Estimated by a model fitted to DFT

{"compound": "corundum aluminium oxide", "system": "S hopping between interstitial positions, charge state 0", "method": "estimated r²SCAN", "migration barrier [eV]": 1.5}
{"compound": "Si3N4", "space_group": "P63/m", "system": "C migration by the vacancy mechanism, β-phase, on N's site, paired with a vacancy of N, charge +2", "method": "surrogate r²SCAN", "migration barrier [eV]": 4.04}
{"compound": "rock-salt titanium mononitride", "system": "vanadium–vacancy pair moving on the N sublattice", "method": "ML-r²SCAN", "migration barrier [eV]": 3.65}
{"compound": "polar orthorhombic hafnium dioxide", "system": "Cu hopping between interstitial positions, charge state -1", "method": "ML-predicted r²SCAN", "migration barrier [eV]": 1.2}
{"compound": "monoclinic zirconium oxide", "system": "Co hopping between interstitial positions, charge state 0", "method": "surrogate HSE06", "migration barrier [eV]": 2.06}
{"compound": "SrTiO3", "space_group": "I4/mcm", "system": "In migration by the interstitial mechanism, tetragonal, charge +1", "method": "estimated r²SCAN", "migration barrier [eV]": 1.02}
{"compound": "β-gallia", "system": "Te–vacancy pair moving on the O sublattice, charge state +2", "method": "ML-estimated r²SCAN", "migration barrier [eV]": 2.73}
{"compound": "ZrSiO4", "space_group": "I41/amd", "system": "Ta migration by the interstitial mechanism, zircon-type, charge +5", "method": "ML-predicted r²SCAN", "migration barrier [eV]": 1.13}